Surrogate-model predictions

According to surrogate HSE06, the Y_Hf-Cr_i complex in monoclinic HfO2 has a charge-neutral pair binding energy of 3.76 eV.